Predictions of a model fitted to DFT for real and hypothetical materials:

Task: estimate the ML-r2SCAN+rVV10 result for La₄RhPS₂ [P2/m, No. 10].
Answer: estimated energy gap 0.00 eV

Q: What does ML-r2SCAN give for SrPdO₃ [P6₃cm, No. 185]?
A: The ΔE_f is -1.66 eV/atom.

Task: estimate the ML-r2SCAN result for a Hf₂TaV₃(101̄7) slab [R3̄m, No. 166].
Answer: work function φ 3.61 eV

Q: What does ML-r2SCAN+rVV10 with HSE06 band edges give for the W(110)/LaPO₄(010) interface?
A: The n-type Schottky barrier height is 3.20 eV.

Q: What does ML-r2SCAN+rVV10 give for a Pb₃GeS₄(101) slab [Pmn2₁, No. 31]?
A: The surface energy per unit area is 0.34 J m⁻².

Q: What does ML-r2SCAN+rVV10 give for the (110) surface of Cu2CdSnO4 [I-42m]?
A: The surface energy per unit area is 0.86 J m⁻².

Q: What does ML-r2SCAN with HSE06 band edges give for ScNi2 on AlGaN2(000-1) (remark: this method failed a lab check)?
A: The n-type Schottky barrier height is 1.23 eV.

Q: What does ML-r2SCAN+rVV10 on a learned potential's paths give for S vacancy diffusion in TeS [Pnma, No. 62] (ion charge: -2, path: the easiest)?
A: The diffusion barrier is 0.54 eV.

Task: estimate the ML-r2SCAN result for In/Sr site exchange in SrIn₂SnO₆ [R3̄, No. 148] (charge: 0).
Answer: energy cost of swapping two nearby atoms 2.72 eV

Q: What does ML-r2SCAN+U give for a neutral O vacancy in Co2FeO4 [Imma] (O-rich)?
A: The defect formation energy is 4.10 eV.

Q: What does ML-r2SCAN give for BaSrLa₂As₂O₂ [P2₁/c, No. 14] (at 300 K)?
A: The lattice thermal conductivity κ_l in the absence of isotopic disorder is 2.19 W/(m·K).

Task: estimate the ML-r2SCAN result for glassy Co₀.₆₃Pt₀.₁₇B₀.₁₃Sr₀.₀₇ (remark: a learned potential made the glass; the modulus is about 15% above a fully relaxed glass's).
Answer: Young's modulus 110 GPa

Task: estimate the ML-r2SCAN result for InZr3N5 [P-1].
Answer: ΔE_f -1.36 eV/atom

Q: What does ML-r2SCAN and r2SCAN+rVV10 give for Sr₄SnTe₅ [I4, No. 79]?
A: The ion-clamped dielectric constant is 6.93.

Q: What does ML-HSE06 give for K2SrThS4 [P2/m]?
A: The estimated energy gap is 3.36 eV.

Q: What does ML-r2SCAN with hybrid band edges give for GaAs with an a-Tm₀.₈Ti₀.₂O₁.₆ overlayer (remark: a learned potential made the glass; this method failed a lab check; 4f levels left out)?
A: The conduction band offset (CBO, Tm₀.₈Ti₀.₂O₁.₆ relative to GaAs) is 1.78 eV.

Q: What does ML-r2SCAN give for RhCr(PaO₄)₂ [C2/m, No. 12]?
A: The electron effective mass m* is 3.0 m₀.

Q: What does ML-HSE06 give for a substitutional N impurity at the Te site in Na₂Li₄Te₃ [P4/mbm, No. 127] (remark: further charges may be stable)?
A: The (0/1−) charge transition level above the VBM is 1.01 eV.

Task: estimate the ML model of the study of adsorption in HSE06 (starting from r2SCAN's structures) result for a Ca₂CdZn₃P₄(011̄1) slab [P3̄m1, No. 164].
Answer: HSE06 adsorption energy of CO -0.34 eV

Q: What does ML-r2SCAN give for a-HfSiO₄ with a largely disordered HfIr overlayer (remark: a learned potential made the glass; this method failed a lab check)?
A: The effective metal work function is 4.08 eV.

Task: estimate the ML-r2SCAN result for Li₆ZnO₄ [P6₃mc, No. 186].
Answer: electron effective mass m* 0.56 m₀

Q: What does ML-r2SCAN give for SrIn₁₆TcWO₃₀ [P1, No. 1]?
A: The estimated energy gap is 0.77 eV.

Task: estimate the ML-LDA result for the (0001) surface of Sr4SeO3 [R-3m].
Answer: surface energy per unit area 1.01 J m⁻²

Q: What does an ML model of a dielectric-dependent hybrid with spin–orbit coupling give for the Sr₀.₅Pb₀.₅HfO₃/AgNbO₃ heterojunction on a (001) LSAT substrate (remark: this method failed a lab check)?
A: The ΔE_v (Sr₀.₅Pb₀.₅HfO₃ relative to AgNbO₃) is 0.10 eV.

Task: estimate the ML-r2SCAN result for LaAgAl [R3m, No. 160].
Answer: estimated energy gap 0.00 eV

Task: estimate the ML-r2SCAN result for Ca₃Pd₂Pt₆ [P6₁22, No. 178].
Answer: estimated energy gap 0.00 eV

Task: estimate the ML-r2SCAN result for La4BaAu5 [P4/mmm].
Answer: Drude plasma energy ħΩ_p 4.55 eV

Task: estimate the ML-r2SCAN on a learned potential's paths result for Mg vacancy diffusion in YMg₉Cu₃ [C2/m, No. 12] (path: the easiest).
Answer: diffusion barrier 0.36 eV

Task: estimate the ML-r2SCAN+rVV10 result for a KSbIn₂Se₄(001) slab [Cmcm, No. 63].
Answer: ionisation energy 4.80 eV

Task: estimate the ML-HSE06 result for a substitutional N impurity at the Sb site in ordered GaSb₀.₂₅As₀.₇₅ [P4̄3m, No. 215] (remark: further charges may be stable).
Answer: (0/1−) charge transition level above the VBM 1.09 eV

Q: What does ML-r2SCAN give for a Zr₃BiO(111) slab [Cmcm, No. 63]?
A: The surface energy per unit area is 1.03 J m⁻².

Task: estimate the ML-r2SCAN result for Sr₃Ca₂Ta₇Ag₄Mo₅ [P3m1, No. 156].
Answer: shear modulus 30.1 GPa